Output of a DFT surrogate for known or invented materials (not simulated directly)

ML-r2SCAN+rVV10 with HSE06 band edges run on InAl2BS6 (P31, trigonal), S-on-In antisite defect (remark: further charges may be stable) finished: ε(0/-1) − Ev = 1.26 eV
ML-HSE06 hybrid DFT run on SrYF5 (C2/c), S on F's site (remark: further charges may be stable) finished: ε(0/-1) − Ev = 4.51 eV
ML-r2SCAN+rVV10 with HSE06 band edges run on Ag2Ga2SeS3 (C2), Se vacancy (remark: further charges may be stable) finished: ε(0/-1) − Ev = 1.53 eV
ML-HSE06 hybrid DFT run on alumotantite (AlTaO4), H dopant on an O site (remark: further charges may be stable) finished: ε(0/-1) − Ev = 4.84 eV
ML-HSE06 hybrid DFT run on NaSb(PO4)2 (Pcca, orthorhombic), C dopant on a Sb site (remark: further charges may be stable) finished: ε(0/-1) − Ev = 1.67 eV
ML-r2SCAN with HSE06 band edges run on Mg3ZnO4 (P4/mmm), Cl on O's site (remark: further charges may be stable) finished: ε(0/-1) − Ev = 4.64 eV
ML-r2SCAN with HSE06 band edges run on MgAs4 (P41212, tetragonal), N dopant on an As site (remark: further charges may be stable) finished: ε(0/-1) − Ev = 1.40 eV
ML-r2SCAN with HSE06 band edges run on Cu2InGaO4 (P-3m1), Mg on In's site (remark: further charges may be stable) finished: ε(0/-1) − Ev = 0.41 eV
ML-HSE06 hybrid DFT run on titanite-type CaAlSiO4F, F monovacancy (remark: further charges may be stable) finished: ε(0/-1) − Ev = 5.15 eV
ML-HSE06 hybrid DFT run on SrAgSF (P4/nmm, tetragonal), S-on-F antisite defect (remark: further charges may be stable) finished: ε(0/-1) − Ev = 0.49 eV
ML-r2SCAN with HSE06 band edges run on MgGeN2 (Pna21, orthorhombic), Al dopant on a Ge site (remark: further charges may be stable) finished: ε(0/-1) − Ev = 0.84 eV
ML-HSE06 hybrid DFT run on Al2Sn(BO3)2F2 (I41/amd, tetragonal), N dopant on an O site (remark: further charges may be stable) finished: ε(0/-1) − Ev = 1.89 eV